Values estimated by a neural network for possibly hypothetical materials (not first-principles results).

We ran ML-DD-r²SCANH with spin-orbit coupling on CsCuU2V2O12 (space group Pc) and found that its estimated E<sub>gap</sub> is 2.96 eV.

When K2Pd3Se4 (space group Fmmm) is calculated with ML-r²SCAN, the orientation-averaged linear expansion coefficient α(300 K) is 19.7 ppm/K.

When InCsP<sub>2</sub>O<sub>7</sub> (space group C2/m) is calculated with ML-r²SCAN (remark: without LO-TO splitting), the highest-frequency Γ mode without LO–TO splitting is 1226 cm⁻¹.

When V<sub>3</sub>Mn<sub>4</sub>MgP<sub>2</sub>O<sub>16</sub> (space group P-1) is calculated with ML-r²SCAN+U, the electron effective mass m* is 11.0 m_e.

We ran ML-r²SCAN+U on VCaO<sub>2</sub> (space group R-3m) and found that its bulk elastic modulus is 147 GPa.

We ran ML-PBEsol + SOC on Pt<sub>3</sub>Ni<sub>3</sub>Al<sub>5</sub>Ta<sub>3</sub>Ba (space group Pmmm) and found that its intrinsic resistivity at 300 K is 47 μΩ-cm.

We ran ML-HSE06 + SOC on the interface of In<sub>0.3125</sub>Al<sub>0.1875</sub>Ga<sub>0.5</sub>N with In<sub>0.0625</sub>Al<sub>0.5625</sub>Ga<sub>0.375</sub>N (substrate: GaN(0001)) (remark: this method failed a lab check) and found that its conduction band offset of In<sub>0.0625</sub>Al<sub>0.5625</sub>Ga<sub>0.375</sub>N with respect to In<sub>0.3125</sub>Al<sub>0.1875</sub>Ga<sub>0.5</sub>N is 1.08 eV.

When an O monovacancy (V<sub>O</sub>) in C<sub>12</sub>H<sub>9</sub>N<sub>3</sub>O<sub>2</sub>S (space group P-1) is calculated with ML-r²SCAN+rVV10 with HSE06 band edges (remark: further charges may be stable), the (-1/0) charge transition level above the VBM is 2.72 eV.

We ran ML-r²SCAN+rVV10 with HSE06 band edges on AlAs(110) with a SrSiO<sub>3</sub>(100) overlayer and found that its valence band offset of SrSiO<sub>3</sub> with respect to AlAs is -3.03 eV.

When Cd<sub>3</sub>MgSc<sub>8</sub>Se<sub>16</sub>(110) (space group P-4m2) is calculated with ML-r²SCAN+rVV10, the ionisation energy is 5.83 eV.

When Bi<sub>3</sub>Li<sub>2</sub>Sr<sub>4</sub>SbCl<sub>2</sub> (space group P23) is calculated with ML-r²SCAN+rVV10, the bulk elastic modulus is 31.9 GPa.

We ran ML-r²SCAN+rVV10 on glassy Si<sub>0.56</sub>Y<sub>0.44</sub>O<sub>1.12</sub>N<sub>0.44</sub> (remark: a learned potential made the glass) and found that its modulus of elasticity in tension is 115 GPa.

When amorphous Ge30Te48Se22 is calculated with ML-r²SCAN+D3 (remark: a learned potential made the glass), the estimated band gap excluding tail states is 1.06 eV.

When Sn<sub>2</sub>MgY<sub>2</sub> (space group P4/mbm) is calculated with ML-r²SCAN, the intrinsic resistivity at 300 K is 36.7 μΩ-cm.

We ran ML-r²SCAN+D4 on the (100) surface of Ra4Sr2Sn3Se12 (space group P21/c) and found that its ionisation energy is 4.97 eV.

We ran ML-r²SCAN+rVV10 on ScNbO<sub>4</sub>(110) deposited on SrSn<sub>2</sub>As<sub>2</sub>(0001) (remark: this method failed a lab check) and found that its work per unit area to separate the interface into two free surfaces is 0.35 J/m².

When Pt<sub>9</sub>NiZr<sub>2</sub> (space group P4/mmm) is calculated with ML-r²SCAN, the estimated E<sub>gap</sub> is 0.00 eV.

When a film of Sn(100) on Sn-terminated SrSnO<sub>3</sub>(010) is calculated with ML-r²SCAN+rVV10 (remark: this method failed a lab check), the reversible work per unit area to separate the interface into two free surfaces is 1.05 J/m².

When Ga3AlP4 (space group I-42m) is calculated with ML-r²SCAN, the formation energy per atom is -0.59 eV/atom.

We ran ML-r²SCAN+rVV10 on ScMgCsTe<sub>3</sub> (space group P-31m) and found that its formation energy per atom is -1.33 eV/atom.

We ran ML-r²SCAN+rVV10 with HSE06 band edges on the VSe<sub>2</sub>/monolayer WSe<sub>2</sub> contact (remark: this method failed a lab check) and found that its barrier height Φ<sub>Bn</sub> is 1.56 eV.

When Sr2CaAs2O4 (space group Cc) is calculated with ML-r²SCAN, the electron effective mass m* is 0.76 m_e.

We ran an ML model of a learned potential on glassy SiO<sub>2</sub>-La<sub>2</sub>O<sub>3</sub> (molar ratio 87.6:12.4) and found that its mass density (ρ) is 3.13 g/cc.

When ZrMo3O8 (space group P3m1) is calculated with ML-HSE06, the estimated E<sub>gap</sub> is 1.92 eV.